Machine-learning estimates:

## amorphous B0.83La0.17O1.5
ML-r²SCAN with HSE06's shift results
remark: a learned potential made the glass; this method failed a lab check
estimated Tauc optical gap: 6.81 eV